# Values estimated by a neural network for materials that may not exist (not calculations)

With ML-r2SCAN+rVV10 with HSE06 band edges, we obtain for P63/mmc Be(10-10) on I-42d CuAlTe2(001) (remark: this method failed a lab check) an electron barrier of 1.57 eV.